## Hf₂MoHg (001) [P4/nmm]
ML-RPBE results
ΔE_H (RPBE): 0.4 eV

## SrMgZr [Pnma], (101) surface
ML-RPBE results
ΔE_H (RPBE): -0.7 eV